Q: What does ML-r2SCAN meta-GGA give for Sr₃Ni₂₁Ir₇Pd (No. 63)?
A: The spin polarization at the Fermi level is -49 %.

Task: estimate the ML-r2SCAN meta-GGA result for Ta2Ni9Si (P4/mmm).
Answer: saturation magnetic polarisation Js 0.054 T

Q: What does ML-r2SCAN meta-GGA give for GeIn₂ (No. 123)?
A: The reflectance at a wavelength of 650 nm is 75.6 %.

Task: estimate the ML-r²SCAN+U result for ordered Ba₄.₅Ca₁.₅La₂V₄O₁₅ (No. 1).
Answer: energy separation to the next conduction band of the same spin 0.03 eV

Task: estimate the ML-r2SCAN meta-GGA result for Au₄In₃Ge₄ (No. 71).
Answer: binding energy per atom relative to free atoms (SOC included) 3.26 eV/atom

Task: estimate the ML-r2SCAN meta-GGA result for Na2MgSnSe4 (I-42m).
Answer: vibrational contribution to the free energy at 600 K -195 meV/atom

Task: estimate the ML-r2SCAN meta-GGA result for RbCoAu₃(CN)₆ (No. 149).
Answer: binding energy per atom relative to free atoms (SOC included) 5.23 eV/atom

Task: estimate the ML-r2SCAN meta-GGA result for NaLi₂TlCd₄Co₂Se₈ (No. 164).
Answer: energy gain of the FM state over the most stable alternative spin configuration -67 meV per magnetic atom

Q: What does ML-r2SCAN meta-GGA give for Ni2CaWO6 (C2/m)?
A: The mdh* is 5.5 m_e.

Task: estimate the ML-r2SCAN meta-GGA result for Ca₂ThSi₇N₁₂ (No. 15).
Answer: electron effective mass along the c axis 1.51 m_e

Task: estimate the ML-r²SCAN+rVV10 result for K₂CeMgC₂S₇ (No. 25).
Answer: mdh* 11.4 m_e

Q: What does ML-r²SCAN+rVV10 give for AgCd₂GaSe₂S₂ (No. 6)?
A: The imaginary part of the interband dielectric function at 0.5 eV is 1.22.

Task: estimate the ML-r2SCAN meta-GGA result for Dy₄RhPo₂O (No. 10).
Answer: reflectance at a wavelength of 650 nm 31.5 %

Task: estimate the ML-r²SCAN+rVV10 result for Au2BiSe2 (P4/nmm).
Answer: V/N 24.2 Å^3/atom

Task: estimate the ML-r2SCAN meta-GGA result for ScZr2Pt2 (P4/mbm).
Answer: mass density 10.4 g/cm³

Q: What does ML-r2SCAN meta-GGA give for Na₃YIn₂S₆ (No. 12)?
A: The mass density is 3.75 g/cm³.